Throughout this document, values are a machine-learned model's estimates of what the named functional would produce, not calculations or measurements. Some random noise has been added.

For the neutral complex binding energy for the first-neighbour pair formed by one Li atom in place of a host Si atom and the Ta interstitial in silicon, the surrogate HSE06 value is 2.79 eV.
For the 1NN complex of one Te atom in place of a host Si atom with interstitial Fe in Si, the pair binding energy (neutral charge states, negative if unbound) at the surrogate HSE06 level of theory is 0.2 eV.
Method: surrogate HSE06; property: attachment energy (one extra neutral interstitial joining a neutral cluster, positive if bound); structure: the Co interstitial attached to the N4V cluster in germanium; value: 0.11 eV.
In the surrogate HSE06 description of a dopant-vacancy complex of composition Sn2Sb2V in Si (remark: all defects neutral), the total vacancy-dopant binding energy is 4.8 eV.
According to surrogate HSE06, the neutral complex binding energy for an interstitial N atom and an interstitial C atom in adjacent positions in the silicon lattice equals 2.9 eV.
The predicted binding energy (cost of moving the two defects far apart, all species neutral) for the La_Ge substitutional defect immediately neighbouring a substitutional Fe atom in Ge, using surrogate HSE06, is 1.9 eV.
Surrogate HSE06 predicts the binding energy (cost of moving the two defects far apart, all species neutral) for the 1NN complex of the Ru interstitial with Br substituting for Si in SiGe, ordered as zinc blende (the real alloy is random) to be about 1.7 eV.
The predicted pair binding energy (energy of the isolated neutral defects minus that of the neutral pair) for the nearest-neighbour pair of an interstitial Cr atom and an extra Cu atom between lattice sites in germanium, using surrogate HSE06, is about 0.9 eV.
